Properties predicted by machine learning for materials that may not exist (not simulated directly):

ML-r²SCAN run on YSbSn2 in P4/nmm, tetragonal, one tin and one antimony atom with their lattice sites swapped, charge: 0 finished: formation energy of a close antisite pair = 0.6 eV
ML-r²SCAN run on YMgPd in P-62m, hexagonal, one magnesium and one yttrium atom with their lattice sites swapped, charge: 0 finished: formation energy of a close antisite pair = 0.8 eV